amorphous Zn96Hf4 oxide was studied in ML-r2SCAN with HSE06's shift (remark: a learned potential made the glass; this method failed a lab check), where its predicted optical gap E_opt from Tauc extrapolation equals 2.25 eV. amorphous Ni75Y25 oxynitride with 68% N was studied in ML-r2SCAN with HSE06's shift (remark: a learned potential made the glass; this method failed a lab check), where its predicted optical gap E_opt from Tauc extrapolation equals 2.78 eV. Within ML-r2SCAN with HSE06's shift, amorphous Bi78Pb13Zn9 oxide (remark: a learned potential made the glass; this method failed a lab check) is found to have a predicted optical gap E_opt from Tauc extrapolation of 2.91 eV. amorphous Si74W26 oxynitride with 42% N was studied in ML-r2SCAN with HSE06's shift (remark: a learned potential made the glass; this method failed a lab check), where its predicted optical gap E_opt from Tauc extrapolation equals 3.57 eV. Within ML-r2SCAN with HSE06's shift, amorphous Ba55Pb35Bi10 oxide (remark: a learned potential made the glass; this method failed a lab check) is found to have a predicted optical gap E_opt from Tauc extrapolation of 2.63 eV. amorphous Al93Si7 oxynitride with 19% N was studied in ML-r2SCAN with HSE06's shift (remark: a learned potential made the glass; this method failed a lab check), where its predicted optical gap E_opt from Tauc extrapolation equals 4.96 eV. non-crystalline Ge54Te29Se17 (at.%) was studied in ML-r2SCAN with HSE06's shift (remark: a learned potential made the glass; this method failed a lab check), where its predicted optical gap E_opt from Tauc extrapolation equals 0.43 eV. Within ML-r2SCAN with HSE06's shift, non-crystalline Al2O3–TiO2–HfO2 (28.2 mol% Al2O3, 41 mol% TiO2, 30.8 mol% HfO2) (remark: a learned potential made the glass; this method failed a lab check) is found to have a predicted optical gap E_opt from Tauc extrapolation of 4.31 eV.